A fitted model's guesses for possibly hypothetical materials.

Crystal; Symmetry; Method; Remark; r²SCAN bandgap including SOC [eV]
Ag3YFe2S6; P-1, no. 2; ML-r2SCAN with spin–orbit coupling; -; 0.93
RbZnP3O9; Pbcm, no. 57; ML-r2SCAN with spin–orbit coupling; -; 5.58
TmGeClO2; P2_1/m, no. 11; ML-r2SCAN with spin–orbit coupling; 4f levels left out; 3.31
BaTi2Cu6Ni3O11; C2/m, no. 12; ML-r2SCAN with spin–orbit coupling; -; 1.08